Rough figures, taken from calculations and perturbed at random.

In this work, the pair binding energy (n-type limit, E<sub>F</sub> = E<sub>c</sub>, > 0 is attractive) for La on Al's site next to a vacancy of O in α-Al2O3 (R-3c) at the approximate DFT-HSE06 level is 1.95 eV.
The approximate DFT-HSE06 pair binding energy (p-type limit, E<sub>F</sub> = E<sub>v</sub>, > 0 is attractive) for the Te<sub>Si</sub>–Te<sub>Si</sub> complex in silicon is -0.49 eV.
Based on approximate DFT-HSE06, the pair binding energy (Fermi level at the host's own trapped hole's level, > 0 is attractive) for Mg on Hf's site next to interstitial Cu in monoclinic HfO2 (P21/c) (remark: the host may rearrange around Mg_Hf(+2)) is estimated at -0.40 eV.
Note that the approximate PBE0 pair binding energy ((Sr<sub>Hf</sub>-Ta<sub>Hf</sub>)<sup>••</sup> from Sr<sub>Hf</sub><sup>•</sup> + Ta<sub>Hf</sub><sup>•</sup>, > 0 is attractive) for the Ta<sub>Hf</sub>–Sr<sub>Hf</sub> complex in ordered Hf<sub>0.5</sub>Zr<sub>0.5</sub>O<sub>2</sub> (Pc, No. 7, chemically ordered alloy) (remark: the host may rearrange around Sr_Hf–Ta_Hf(+2); the host may rearrange around Sr_Hf(+1)) is -0.08 eV.
The approximate DFT-r2SCAN result for the pair binding energy ((N<sub>O</sub>-Ti<sub>Hf</sub>)′ from N<sub>O</sub>′ + Ti<sub>Hf</sub><sup>×</sup>, > 0 is attractive) of the Ti<sub>Hf</sub>–N<sub>O</sub> complex in hafnium orthosilicate (I4<sub>1</sub>/amd, No. 141) is 0.76 eV.
For the V<sub>Ga</sub>–Zn<sub>Ga</sub> complex in gallium(III) arsenide (remark: Zn_Ga–v_Ga(0) can rearrange into a lower defect; the host may rearrange around Zn_Ga–v_Ga(0); Zn_Ga–v_Ga can rearrange into a lower defect; v_Ga can rearrange into a lower defect), we find the approximate DFT-HSE06 pair binding energy (p-type limit, E<sub>F</sub> = E<sub>v</sub>, > 0 is attractive) to be 0.22 eV.
Going by approximate PBE0, the pair binding energy ((Si<sub>Hf</sub>-Ta<sub>Hf</sub>)<sup>•</sup> from Si<sub>Hf</sub><sup>×</sup> + Ta<sub>Hf</sub><sup>•</sup>, > 0 is attractive) for the Ta<sub>Hf</sub>–Si<sub>Hf</sub> complex in ordered Hf<sub>0.5</sub>Zr<sub>0.5</sub>O<sub>2</sub> (Pc, No. 7, chemically ordered alloy) should be 0.00 eV.
Density functional theory with approximate DFT-r2SCAN puts the pair binding energy ((V<sub>N</sub>-H<sub>i</sub>)′ from V<sub>N</sub><sup>×</sup> + H<sub>i</sub>′, > 0 is attractive) for the H<sub>i</sub>–V<sub>N</sub> complex in boron nitride (F-43m, No. 216) (remark: v_N–H_i(-1) can rearrange into a lower defect; v_N–H_i can rearrange into a lower defect; v_N can rearrange into a lower defect) at about 4.08 eV.
Here the pair binding energy ((F<sub>C</sub>-P<sub>C</sub>)<sup>×</sup> from F<sub>C</sub>′ + P<sub>C</sub><sup>•</sup>, > 0 is attractive) for the P<sub>C</sub>–F<sub>C</sub> complex in 4H-silicon carbide is given by approximate DFT-r2SCAN as 1.7 eV.
Property: pair binding energy ((Mn<sub>Ga</sub>-H<sub>i</sub>)<sup>×</sup> from Mn<sub>Ga</sub>′ + H<sub>i</sub><sup>•</sup>, > 0 is attractive); system: the H<sub>i</sub>–Mn<sub>Ga</sub> complex in gallium(III) nitride; approximate DFT-r2SCAN value: about 1.16 eV.
